Predictions of a model fitted to DFT for known or invented materials (not simulated directly).

We ran ML-DFT-HSE06 on Si19Se8 [R3c] and found that its estimated band gap is 1.4 eV.